Machine-learning estimates, not calculations

Task: estimate the surrogate HSE06 result for Be_int in charge state 0 in SiC [P63mc] (4H).
Answer: kinetic barrier to long-range diffusion 1.56 eV